Surrogate-model predictions for known or invented materials:

We ran ML-HSE06 on Tl4TiSe4 (Cmcm) and found that its electronic contribution to the dielectric constant is 8.0.

We ran ML-r²SCAN on C and S on each other's sites in Al4C2TeS (I-4) (charge: 0) and found that its energy cost of swapping two nearby atoms is 1.8 eV.

We ran ML-r2SCAN with HSE06 band edges on V3Pt on top of c-BN(001) (remark: this method failed a lab check) and found that its n-SBH is 3.4 eV.

We ran ML-r²SCAN on germanium magnesium oxide glass (Mg/(Ge+Mg) = 0.44) (remark: a learned potential made the glass) and found that its estimated E_g (with band tails) is 3.5 eV.

We ran ML-HSE06 on NaGdAs2O7 (C2) and found that its electronic contribution to the dielectric constant is 2.9.

When a native sulfur interstitial in Rb2GeSbOS3I (P21) (under the most favorable growth conditions for the defect) is calculated with ML-r2SCAN with HSE06 band edges (remark: further charges may be stable), the defect formation enthalpy with the Fermi energy at midgap is 0.9 eV.

We ran ML-r2SCAN and r2SCAN+rVV10 on WMo2Se6 (P-6m2) and found that its electronic contribution to the dielectric constant is 12.

When EuHgSnTe4 (Ama2) is calculated with ML-PBEsol+U, the electronic contribution to the dielectric constant is 12.

When P63/mmc V2GaC(0001) on P63/mmc MoSe2(0001) is calculated with ML-r2SCAN+rVV10 (remark: this method failed a lab check), the work per unit area to separate the interface into two free surfaces is 1.8 J/m².

We ran ML-r²SCAN on YRu10Si2 (Fmmm) and found that its shear modulus μ is 89 GPa.

When the (116) surface of ZrTiSi (I4/mmm) is calculated with ML-PBEsol, the surface formation energy is 2.2 J/m².

When Zn9Au2Sn (P4/mmm) is calculated with ML-HSE06, the estimated bandgap energy is 0.0 eV.